Output of a DFT surrogate for possibly hypothetical materials (not simulated directly)

[ML-r2SCAN meta-GGA] HgSn2Se (Cmcm): bare conduction-electron plasma energy Ep = 3.17 eV
[ML-r2SCAN meta-GGA] ZnCo3Zr2 (P-3m1): bare conduction-electron plasma energy Ep = 2.97 eV